* (101) CuNb₂O₆ surface (P1̄): ML-r²SCAN+U+rVV10 ionization energy 7.69 eV
* (210) Cu₂Ga₄Te₇ surface (C2): ML-r²SCAN+rVV10 ionization energy 5.03 eV
* (010) VAl₃N₄ surface (Cm): ML-DFT-r2SCAN ionization energy 4.01 eV
* (001) ZnGa(HPO₄)(PO₄)·2H₂O surface (P2₁): ML-r²SCAN+rVV10 ionization energy 8.03 eV
* Zn2Ti5N8 (Cmc21), (010) surface: ML-DFT-r2SCAN ionization energy 5.13 eV
* In2O3 (P-4m2), (001) surface: ML-r²SCAN+rVV10 ionization energy 7.09 eV
* (100) SrNi₂(PO₄)₂ surface (P2₁/c): ML-r²SCAN+U+rVV10 ionization energy 6.65 eV
* Bi2ThO4Te (P4/mmm), (001) surface: ML-r²SCAN+rVV10 ionization energy 5.36 eV
* NiTeO3 (P63), (10-12) surface: ML-r²SCAN+U+rVV10 ionization energy 6.06 eV
* C15H12MoN2O6 (P-1), (01-1) surface: ML-r²SCAN+rVV10 ionization energy 5.68 eV
* (010) GaAl₂N₃ surface (Imm2): ML-DFT-r2SCAN ionization energy 5.99 eV
* (011) KAg₂PdCl₅ surface (P1̄): ML-r²SCAN+rVV10 ionization energy 5.97 eV
* Sr8V2ON8 (P-1), (011) surface: ML-r²SCAN+rVV10 ionization energy 2.26 eV
* (211) ZnIn₂Se₄ surface (Fd3̄m): ML-DFT-r2SCAN ionization energy 5.70 eV
* (130) CaLuCuS₃ surface (Cmcm): ML-DFT-r2SCAN ionization energy 4.36 eV
* RbNa2NbS4 (P21/m), (011) surface: ML-DFT-r2SCAN ionization energy 4.96 eV
* (010) AgCuWS₄ surface (I222): ML-DFT-r2SCAN ionization energy 5.89 eV
* (001) Ni(AlF₄)F surface (P4/n): ML-r²SCAN+U+rVV10 ionization energy 9.07 eV
* (112̄) Y₂Ti₂SiO₉ surface (C2/m): ML-DFT-r2SCAN ionization energy 6.80 eV
* (001) Na₆Be₄Zn₃CuP₁₃ surface (Immm): ML-r²SCAN+rVV10 ionization energy 2.50 eV
* (001) Mn₄Sc₃Cr₂V₃O₁₆ surface (P2₁): ML-DFT-r2SCAN ionization energy 3.76 eV
* (211̄) SrMnBr₄ surface (C2/m): ML-DFT-r2SCAN ionization energy 6.57 eV
* (112̄0) Al₃SbO₆ surface (P3̄1c): ML-DFT-r2SCAN ionization energy 6.45 eV
* KTaWO6 (P42nm), (110) surface: ML-DFT-r2SCAN ionization energy 6.62 eV